monoclinic AgBe2InSe4 (Cm), (010) face, from the bulk band edges / ML-HSE06 / ionization energy: 5.53 eV
orthorhombic Bi2CrO3(SO4) (Pbcm), (010) face, from the bulk band edges / ML-r2SCAN+U+rVV10 / ionization energy: 5.84 eV
La3Zr3TiInO12 (P-1), (110) surface, from the bulk band edges / ML-HSE06 / ionization energy: 3.35 eV
cubic CaMgF4 (P4_332), (310) face, from the bulk band edges / ML-HSE06 / ionization energy: 10.34 eV
orthorhombic Ba8Ti7GeF48 (Imm2), (100) face, from the bulk band edges / ML-r2SCAN+U / ionization energy: 9.06 eV
monoclinic SrCO3 (C2/c), (20-1) face, from the bulk band edges / ML-r2SCAN / ionization energy: 6.45 eV
tetragonal TaAsO4 (I4_1md), (110) face, from the bulk band edges / ML-r2SCAN+U / ionization energy: 7.21 eV
rhombohedral ZnPuF6 (R-3), (10-14) face, from the bulk band edges / ML-r2SCAN+U / ionization energy: 8.76 eV
BeGa2SiN4 (I-4), (211) surface, from the bulk band edges / ML-r2SCAN / ionization energy: 6.49 eV
monoclinic RbBiO2 (C2/c), (110) face, from the bulk band edges / ML-r2SCAN / ionization energy: 3.47 eV
tetragonal Ba2NiO2F2 (I4/mmm), (001) face, from the bulk band edges / ML-HSE06 / ionization energy: 3.43 eV
ZnSiN2 (I-42d), (110) surface, from the bulk band edges / ML-r2SCAN / ionization energy: 6.55 eV
CaRh2(P2O7)2 (P-1), (010) surface, from the bulk band edges / ML-HSE06 / ionization energy: 7.14 eV
triclinic Na2OsF7 (P-1), (001) face, from the bulk band edges / ML-r2SCAN / ionization energy: 7.22 eV
tetragonal Ra2CuTeO6 (I4/mmm), (103) face, from the bulk band edges / ML-r2SCAN / ionization energy: 5.34 eV
Zn3Be2O5 (P21), (100) surface, from the bulk band edges / ML-r2SCAN / ionization energy: 6.44 eV
orthorhombic Rb5GeP3 (Pnma), (100) face, from the bulk band edges / ML-HSE06 / ionization energy: 2.31 eV
orthorhombic SrInAsS4 (Pnma), (112) face, from the bulk band edges / ML-r2SCAN+rVV10 / ionization energy: 5.80 eV
rhombohedral MnTiF6 (R-3), (0001) face, from the bulk band edges / ML-HSE06 / ionization energy: 8.84 eV
inverse perovskite Ba3SiO, (001) face, from the bulk band edges / ML-r2SCAN+rVV10 / ionization energy: 1.76 eV
Rb2MnCl4 (I4/mmm), (110) surface, from the bulk band edges / ML-HSE06 / ionization energy: 7.29 eV
cubic K4Mg3MnF12 (Im-3m), (110) face, from the bulk band edges / ML-r2SCAN+U / ionization energy: 6.20 eV
monoclinic Cs2GeO3 (P2_1/c), (130) face, from the bulk band edges / ML-HSE06 / ionization energy: 5.06 eV
monoclinic MgV2O6 (C2/m), (100) face, from the bulk band edges / ML-HSE06 / ionization energy: 9.90 eV
tetragonal PdGa2Se4 (P4_2/mnm), (101) face, from the bulk band edges / ML-HSE06 / ionization energy: 6.16 eV
orthorhombic AgInSnSe3 (Cmcm), (041) face, from the bulk band edges / ML-r2SCAN+rVV10 / ionization energy: 5.23 eV
MgC2 (P42/mnm), (110) surface, from the bulk band edges / ML-r2SCAN / ionization energy: 6.47 eV
rhombohedral C2PCl9 (R-3m), (10-14) face, from the bulk band edges / ML-r2SCAN+rVV10 / ionization energy: 7.11 eV
monoclinic RbAuGeS3 (C2/m), (001) face, from the bulk band edges / ML-HSE06 / ionization energy: 5.08 eV
tetragonal NH4AgMoS4 (I-4), (001) face, from the bulk band edges / ML-HSE06 / ionization energy: 6.24 eV
trigonal CdGaAsSe (P3m1), (11-20) face, from the bulk band edges / ML-HSE06 / ionization energy: 5.53 eV
triclinic Zr6O11 (P-1), (010) face, from the bulk band edges / ML-r2SCAN+U / ionization energy: 3.11 eV